# Output of a DFT surrogate for known or invented materials

When CoVTi2La4S10 (space group P4mm) is calculated with ML-HSE06, the estimated band gap is 0.2 eV.

When HgH2Br3 (space group P2_1/m) is calculated with ML-HSE06, the estimated band gap is 3.1 eV.

We ran ML-HSE06 on Bi9Sc2Li3Sr2Ba7 (space group Amm2) and found that its estimated band gap is 0.8 eV.

We ran ML-HSE06 on Ag3Ti4Rb3Te5Se6 (space group Fmmm) and found that its estimated band gap is 0.5 eV.

We ran ML-HSE06 on VInF4 (space group C2/c) and found that its estimated band gap is 2.2 eV.

We ran ML-HSE06 on Ag2EuGeTe4 (space group F-43m) and found that its estimated band gap is 0.0 eV.

We ran ML-HSE06 on Sr4Pb4FeAl3V4O24 (space group P-43m) and found that its estimated band gap is 2.4 eV.

When C13H9ClCu2Br4 (space group P6_3) is calculated with ML-HSE06, the estimated band gap is 3.1 eV.

We ran ML-HSE06 on ZnMgBaTe3 (space group P1) and found that its estimated band gap is 2.2 eV.

When Li4O6 (space group Cc) is calculated with ML-HSE06, the estimated band gap is 2.2 eV.

We ran ML-HSE06 on Be5Rb2P4 (space group Cmcm) and found that its estimated band gap is 1.8 eV.

We ran ML-HSE06 on PtLaN (space group P4_2/mmc) and found that its estimated band gap is 0.0 eV.

When CaK2CsBr5 (space group Immm) is calculated with ML-HSE06, the estimated band gap is 5.3 eV.

When AlCdCuS3 (space group Cm) is calculated with ML-HSE06, the estimated band gap is 1.9 eV.

When SnCuNd3S7 (space group P6_3) is calculated with ML-HSE06 (remark: 4f levels left out), the estimated band gap is 2.7 eV.

When IrSrSc2O6 (space group C2) is calculated with ML-HSE06, the estimated band gap is 1.3 eV.